Neural-network predictions for known or invented materials

| compound | symmetry | functional | elastic tensor component C12 [GPa] |
|---|---|---|---|
| Zn2TeS | P-4m2 | ML-r2SCAN+rVV10 | 26 |
| orthorhombic Y₃AsP₂O₁₂ | No. 44 | ML-r2SCAN | 57 |